Surrogate-model predictions

Task: estimate the estimated r2SCAN+rVV10 result for the rhombohedral Bi2Te3(0001)/hexagonal MoS2(0001) interface.
Answer: work of separation (WoS) 0.27 J/m2

Q: What does estimated r2SCAN+rVV10 give for the hexagonal AuSn(0001)/trigonal SnS2(0001) interface (remark: this method failed a lab check: work of separation)?
A: The work of separation (WoS) is 0.61 J/m2.